Surrogate-model predictions for known or invented materials (not simulated directly).

With ML-TASK, we obtain for HfTa2Fe2CuInSb2 [Imm2] a predicted band gap of 0.92 eV.
Calculations on KLi$_{2}$Ba$_{4}$Ru$_{2}$H$_{15}$ (0001) [P-3m1, No. 164] (from the bulk band edges) with ML-r²SCAN yield an IP of 3.07 eV.
With ML-r²SCAN+rVV10, we obtain for the polar orthorhombic hafnia-structured HfO$_{2}$ (210)–Pd (001) interface (remark: this method failed a lab check) a separation work of 1.52 J/m².
Calculations on Zr3H4CoN7O [P-1] with ML-r²SCAN+rVV10 yield a bulk modulus K of 75 GPa.
With ML-DD-RSH-CAM, we obtain for H at an interstitial site (H$_\text{i}$) in CaMoO$_{4}$ [F-43m, No. 216] (remark: further charges may be stable) a (0/+1) CTL above the VBM of 5.88 eV.
With ML-r²SCAN+U, we obtain for TaMnP$_{2}$CO$_{11}$ [P2$_{1}$/c, No. 14] an electron effective mass of 2.41 m_0.
With ML-r²SCAN with HSE06 band edges, we obtain for Pt2Ge on Si(001), with segregated Ag (remark: this method failed a lab check) a Schottky barrier to the conduction band of 0.65 eV.
Calculations on Ca$_{2}$PdV$_{2}$O$_{8}$·2H$_{2}$O [P-1, No. 2] with ML-r²SCAN+U yield a formation energy of -2.09 eV per atom.
With ML-r²SCAN with HSE06's shift, we obtain for melt-quenched amorphous Sn$_{22.7}$Al$_{10.5}$Zn$_{2.9}$O$_{64}$ (remark: a learned potential made the glass; this method failed a lab check) a predicted optical gap E$_{opt}$ from Tauc extrapolation of 2.68 eV.
With ML-r²SCAN with HSE06 band edges, we obtain for a S vacancy defect (Vac$_\text{S}$) in Li$_{2}$Ga$_{2}$SeS$_{3}$ [C2, No. 5] (remark: further charges may be stable) a (-1/0) CTL above the VBM of 3.08 eV.
With an ML model of a dielectric-dependent hybrid+SOC, we obtain for PbSnO3/SrHf0.75Sn0.25O3 on LaScO3(001) (remark: this method failed a lab check) a conduction band offset (SrHf$_{0.75}$Sn$_{0.25}$O$_{3}$ relative to PbSnO$_{3}$) of 2.57 eV.
Calculations on a N-for-Sb substitution (N$_\text{Sb}$) in Ba$_{3}$SbAs$_{3}$O [Pnma, No. 62] with an ML model of the study of a defect (r²SCAN+rVV10, against HSE06's band edges) (remark: further charges may be stable) yield an E$_{form}$ (mid-gap Fermi level, growth conditions favoring the defect) of 2.67 eV.